compound	functional	remark	result
amorphous Si24.5Al10.7Ta3.1O40.2N21.6	ML-r2SCAN	a learned potential made the glass	estimated bandgap energy with band tails included 2.94 eV
amorphous Si14.9Y8.7Sc8.7Ti4O63.8	ML-r2SCAN	a learned potential made the glass	estimated bandgap energy with band tails included 3.51 eV
amorphous Al71Si29 oxynitride with 9% N	ML-r2SCAN	a learned potential made the glass	estimated bandgap energy with band tails included 3.72 eV
amorphous Si30.1Y3.2Al2.5O55.2N9	ML-HSE06	a learned potential made the glass	estimated bandgap energy with band tails included 4.98 eV
amorphous Si22.3Ta6.1Ti3.9O67.7	ML-r2SCAN	a learned potential made the glass	estimated bandgap energy with band tails included 3.75 eV
amorphous Mg26.5Si17.7O43.5N12.3	ML-r2SCAN	a learned potential made the glass	estimated bandgap energy with band tails included 3.22 eV
amorphous Ge18As12S70	ML-r2SCAN+D3	a learned potential made the glass	estimated band gap Eg excluding band-tail states 2.40 eV
amorphous GaGeTe (atomic ratio Ga:Ge:Te = 53:10:37)	ML-HSE06	a learned potential made the glass	estimated band gap Eg excluding band-tail states 1.68 eV
amorphous Si30S70	ML-HSE06	a learned potential made the glass	estimated band gap Eg excluding band-tail states 3.87 eV
amorphous Si28.3Y3.9Al3.2O59.5N5.2	ML-HSE06	a learned potential made the glass	estimated bandgap energy with band tails included 5.19 eV
amorphous aluminum lanthanum silicon oxide (Al0.38La0.35Si0.27O1.635)	ML-HSE06	a learned potential made the glass	estimated bandgap energy with band tails included 5.53 eV
amorphous Sr21.4Si11.7Sc8.8O58.1	ML-HSE06	a learned potential made the glass	estimated bandgap energy with band tails included 5.03 eV
amorphous Ge20.4Ta9.3Al7.4O39.1N23.9	ML-HSE06	a learned potential made the glass	estimated bandgap energy with band tails included 3.47 eV
amorphous Si30.5La6.3O48.7N14.5	ML-r2SCAN	a learned potential made the glass	estimated bandgap energy with band tails included 3.49 eV
amorphous GeAsS (atomic ratio Ge:As:S = 36:31:33)	ML-HSE06	a learned potential made the glass	estimated band gap Eg excluding band-tail states 1.82 eV
amorphous SiTeS (atomic ratio Si:Te:S = 17:58:25)	ML-r2SCAN+D3	a learned potential made the glass	estimated band gap Eg excluding band-tail states 1.26 eV
amorphous SiSeS (atomic ratio Si:Se:S = 19:67:14)	ML-r2SCAN+D3	a learned potential made the glass	estimated band gap Eg excluding band-tail states 1.98 eV
amorphous Si20.3Mg13.1Ta2.6La1.5O62.5	ML-HSE06	a learned potential made the glass	estimated bandgap energy with band tails included 5.45 eV
amorphous GeAsTe (atomic ratio Ge:As:Te = 16:23:61)	ML-r2SCAN+D3	a learned potential made the glass	estimated band gap Eg excluding band-tail states 1.00 eV
amorphous Si17Ge8Se75	ML-r2SCAN+D3	a learned potential made the glass	estimated band gap Eg excluding band-tail states 1.94 eV
amorphous Ge19Si8S73	ML-HSE06	a learned potential made the glass	estimated band gap Eg excluding band-tail states 3.24 eV
amorphous Si24.3La8.6Sr2.9O64.3	ML-HSE06	a learned potential made the glass	estimated bandgap energy with band tails included 5.75 eV
amorphous Si72Ta17Al11 oxynitride with 19% N	ML-HSE06	a learned potential made the glass	estimated bandgap energy with band tails included 3.77 eV
amorphous SiAsTe (atomic ratio Si:As:Te = 10:24:66)	ML-r2SCAN+D3	a learned potential made the glass	estimated band gap Eg excluding band-tail states 1.06 eV
amorphous GeAsSbTe (atomic ratio Ge:As:Sb:Te = 7:9:3:81)	ML-HSE06	a learned potential made the glass	estimated band gap Eg excluding band-tail states 1.19 eV
amorphous Si23.1Al8Sc2.9Y2.2O60N3.8	ML-r2SCAN	a learned potential made the glass	estimated bandgap energy with band tails included 3.95 eV
amorphous Si27.8La8.8O52.6N10.8	ML-HSE06	a learned potential made the glass	estimated bandgap energy with band tails included 4.75 eV
amorphous Al53Sb47 oxynitride with 11% N	ML-HSE06	a learned potential made the glass	estimated bandgap energy with band tails included 3.41 eV
amorphous Si64Sc30Ti6 oxynitride with 29% N	ML-r2SCAN	a learned potential made the glass	estimated bandgap energy with band tails included 2.57 eV
amorphous Si22.1Sc13.5O64.4	ML-r2SCAN	a learned potential made the glass	estimated bandgap energy with band tails included 4.30 eV
amorphous SiSbTeS (atomic ratio Si:Sb:Te:S = 8:5:65:22)	ML-HSE06	a learned potential made the glass	estimated band gap Eg excluding band-tail states 1.44 eV
amorphous Ge23.9Ti11.3O53.8N11	ML-r2SCAN	a learned potential made the glass	estimated bandgap energy with band tails included 2.51 eV